Surrogate-model predictions for materials that may not exist

We ran ML-r²SCAN on HgCuO2 (P4/mmm) and found that its formation enthalpy is -0.44 eV/atom. We ran ML-r²SCAN on a-SiO<sub>2</sub>-MgO (molar ratio 97:3) (remark: a learned potential made the glass) and found that its total dielectric constant (electronic + ionic) is 3.93. We ran ML-r²SCAN on the (102) surface of Ti7Si2B2 (P4/mmm) and found that its surface formation energy is 2.41 J m-2. We ran ML-r2SCAN on a learned potential's paths on Ba migration by the vacancy mechanism in BaNi4Ge12 (Im-3) (path: the easiest) and found that its migration energy ΔE<sub>m</sub> is 3.53 eV. We ran ML-r²SCAN on GeSn<sub>11</sub>O<sub>24</sub> (Pmmm) and found that its bulk elastic modulus is 211 GPa. When an amorphous SiO<sub>2</sub>/HfO<sub>2</sub> stack with an oxide layer whose cations are 50% lead and 50% zirconium is calculated with ML-r²SCAN (remark: a learned potential made the glass; this method failed a lab check; the HfO2 is largely crystalline), the gate threshold voltage shift is -0.528 V. We ran ML-HSE on Y3Co9Ag4C2 (Pm) and found that its predicted energy gap is 0.00 eV. We ran ML-r²SCAN on the interchange of one Pt atom and one Ni atom in Ni<sub>5</sub>Pt<sub>6</sub>Ge (Immm) (charge: 0) and found that its formation energy of a close antisite pair is 0.05 eV. We ran ML-r²SCAN on V<sub>2</sub>ZnAl<sub>2</sub>C (P6<sub>3</sub>/mmc) and found that its predicted energy gap is 0.00 eV. When tetragonal YSi<sub>2</sub>(001)/cubic Mo(110) is calculated with ML-r2SCAN+rVV10 (remark: this method failed a lab check), the interface separation energy is 3.99 J m-2. We ran an ML model of a dielectric-dependent hybrid + spin-orbit coupling on β-Al<sub>1.25</sub>Ga<sub>0.75</sub>O<sub>3</sub>/β-Al<sub>1.25</sub>In<sub>0.5</sub>Ga<sub>0.25</sub>O<sub>3</sub>, pseudomorphic on β-In<sub>0.25</sub>Ga<sub>1.75</sub>O<sub>3</sub>(010) (remark: this method failed a lab check) and found that its valence band step from β-Al<sub>1.25</sub>In<sub>0.5</sub>Ga<sub>0.25</sub>O<sub>3</sub> to β-Al<sub>1.25</sub>Ga<sub>0.75</sub>O<sub>3</sub> is 0.11 eV. We ran ML-r2SCAN+rVV10 on a-TeO<sub>2</sub>-BaO (molar ratio 62:38) (remark: a learned potential made the glass) and found that its energy of formation is -1.85 eV/atom.